Values estimated by a neural network for materials that may not exist (not first-principles results)

Calculations on Zr4Si3Sb5 (#111) with ML-r²SCAN yield an elastic shear modulus of 75 GPa.

Calculations on Ni9Bi8Sb16Pt3 (#12) with ML-r²SCAN yield a ħω_p of 3.32 eV.

With ML-r²SCAN, we obtain for the Si(110)/Ta2Ni interface an interface energy E_int of 0.21 J m⁻².

Calculations on CuSe4O2Br2 (C2) with ML-HSE06 yield a predicted Eg of 1.85 eV.

Calculations on Ca3Pt4Al4 (Cmcm) with ML-r²SCAN yield a ħω_p of 3.50 eV.

With ML-r2SCAN+rVV10 with HSE06 band edges, we obtain for Zn at the Sr position (Zn_Sr) in SrCa2Te2Se (#113) (remark: further charges may be stable) a (0/+) defect level above the top of the valence band of 0.06 eV.

With ML-r2SCAN+rVV10 with HSE06 band edges, we obtain for CuAu(101) on Li2O(111) (antifluorite structure) an electron Schottky barrier of 5.21 eV.

With ML-r2SCAN+rVV10, we obtain for nickel dithiocyanate (#12) an elastic shear modulus of 17.0 GPa.

Calculations on an As monovacancy (V_As) in Cs9In5As8 (#68) (growth conditions most conducive to defect formation) with ML-r2SCAN+rVV10 with HSE06 band edges (remark: further charges may be stable) yield a formation energy (EF = Eg/2) of 0.68 eV.

With ML-r²SCAN, we obtain for Ba5V3O12F apatite a static dielectric constant of 10.6.

Calculations on AgVS3 (#63) with ML-r²SCAN yield a ħω_p of 0.40 eV.

With ML-r2SCAN+D3, we obtain for non-crystalline S0.87Ga0.07As0.06 (remark: a learned potential made the glass) a formation energy of -0.05 eV per atom.

With ML-r²SCAN, we obtain for Ac2AsI3 (Pbcn) an optical dielectric constant calculated with r2SCAN of 5.84.

Calculations on YbPdIn2 (#63) with ML-r²SCAN yield a bulk modulus of 74 GPa.

With ML-r²SCAN, we obtain for the (001) surface of YNiRuGa2 (I-4m2) a surface energy γ of 1.42 J m⁻².

Calculations on I41md NbAs(001) on P21/m Zn3Mo2O9(10-2) with ML-r2SCAN+rVV10 (remark: this method failed a lab check) yield an ideal work of separation of 2.66 J m⁻².

Calculations on Rb2Ag2PaTe4 (#12) with ML-r2SCAN+rVV10 yield an electron effective mass m* of 6.0 m_0.

With ML-r²SCAN, we obtain for GaAl4 (#164) a ħω_p of 9.91 eV.

With ML-r2SCAN+rVV10, we obtain for 1L MoSSe (Se side down) contacted by TiN(110) an unrelaxed separation energy per unit area of 1.11 J m⁻².

Calculations on the interface of In0.875Ga0.125As0.4375P0.5625 with AlAs1−xPx (x = 0.375) grown on InP(110) with ML-HSE06 with spin–orbit coupling (remark: this method failed a lab check) yield a band offset CBM(AlAs0.625P0.375) − CBM(In0.875Ga0.125As0.4375P0.5625) of 0.39 eV.

Calculations on Sr2MnO3 (#47) with ML-r2SCAN+U yield a hole effective mass mh* of 3.9 m_0.

Calculations on the (111) surface of Zr2FePd (Fm-3m) with an ML model of the study of adsorption in HSE06+D4 (starting from r2SCAN's structures) yield a HSE06-D4 adsorption energy of OH of -2.29 eV.

With ML-r2SCAN+rVV10, we obtain for RuIr3GaSi3 (#156) an elastic shear modulus of 88 GPa.

With ML-r2SCAN with HSE06 band edges, we obtain for Mg at the Ga position (Mg_Ga) in GaAl3N4 (#215) (remark: further charges may be stable) a (−/0) defect level above the top of the valence band of 1.07 eV.